Crystal & Functional & Remark & Gate threshold voltage shift [V] \\
\hline
amorphous SiO2/HfO2 with an oxide layer of 50% Sc and 50% Ta, at 10.9×10¹⁴ cations/cm² & ML-r²SCAN & a learned potential made the glass; this method failed a lab check; the HfO2 is largely crystalline & -0.094 \\
amorphous SiO$_{2}$–HfO$_{2}$ dielectric stack incorporating an interlayer of holmium oxide & ML-r²SCAN & a learned potential made the glass; this method failed a lab check; the HfO2 is largely crystalline & -0.340 \\
a-SiO$_{2}$/a-HfO$_{2}$ (oxide layer: 75% Mo + 25% Bi) & ML-r²SCAN & a learned potential made the glass; this method failed a lab check; the HfO2 is largely crystalline & -0.406 \\
a-SiO$_{2}$/a-HfO$_{2}$ heterostructure with a ternary oxide interlayer of 50 cation% Sc and 50 cation% Zr at a cation sheet density of 10.9×10¹⁴ cm⁻² & ML-r²SCAN & a learned potential made the glass; this method failed a lab check; the HfO2 is largely crystalline & -0.088 \\
amorphous SiO$_{2}$/HfO$_{2}$ with a dipole layer of Ga oxide (3.6×10¹⁴ cations/cm²) & ML-r²SCAN & a learned potential made the glass; this method failed a lab check; the HfO2 is largely crystalline & 0.134 \\
amorphous SiO2/HfO2 with an oxide layer of 50% Ge and 50% Yb & ML-r²SCAN & a learned potential made the glass; this method failed a lab check; the HfO2 is largely crystalline & -0.124 \\
a-SiO$_{2}$/a-HfO$_{2}$ (oxide layer: 75% Ti + 25% Ra) & ML-r²SCAN & a learned potential made the glass; this method failed a lab check; the HfO2 is largely crystalline & -0.479 \\
a-SiO$_{2}$/a-HfO$_{2}$ (oxide layer: 50% P + 50% Zr) & ML-r²SCAN & a learned potential made the glass; this method failed a lab check; the HfO2 is largely crystalline & -0.293 \\
amorphous SiO$_{2}$/HfO$_{2}$ with a dipole layer of Hg oxide (3.6×10¹⁴ cations/cm²) & ML-r²SCAN & a learned potential made the glass; this method failed a lab check; the HfO2 is largely crystalline & -0.661 \\
amorphous SiO2/HfO2 with an oxide layer of 75% C and 25% Al & ML-r²SCAN & a learned potential made the glass; this method failed a lab check; the HfO2 is largely crystalline & -0.359 \\
a-SiO$_{2}$/a-HfO$_{2}$ (oxide layer: 75% Dy + 25% Na) & ML-r²SCAN & a learned potential made the glass; this method failed a lab check; the HfO2 is largely crystalline & -0.805 \\
a-SiO$_{2}$/a-HfO$_{2}$ (oxide layer: 50% Ta + 50% Zr) & ML-r²SCAN & a learned potential made the glass; this method failed a lab check; the HfO2 is largely crystalline & -0.115 \\
a-SiO$_{2}$/a-HfO$_{2}$ (oxide layer: 75% Pr + 25% Pb) & ML-r²SCAN & a learned potential made the glass; this method failed a lab check; the HfO2 is largely crystalline & -0.717 \\
a-SiO$_{2}$/a-HfO$_{2}$ (oxide layer: 75% B + 25% Ba) & ML-r²SCAN & a learned potential made the glass; this method failed a lab check; the HfO2 is largely crystalline & -0.684 \\
amorphous SiO$_{2}$/HfO$_{2}$ with a dipole layer of Pm oxide (3.6×10¹⁴ cations/cm²) & ML-r²SCAN & a learned potential made the glass; this method failed a lab check; the HfO2 is largely crystalline & -0.546 \\
amorphous SiO2/HfO2 with an oxide layer of 75% Ti and 25% W & ML-r²SCAN & a learned potential made the glass; this method failed a lab check; the HfO2 is largely crystalline & -0.150 \\